Values estimated by a neural network for possibly hypothetical materials:

formula	symmetry	theory	result
AlPd2Pt9	P4/mmm, No. 123	ML-r2SCAN meta-GGA	intraband plasma frequency 5.13 eV
Be3Cu6Se4Si3Te8	Pc, No. 7	ML-r2SCAN+rVV10	ΔHf -0.27 eV per atom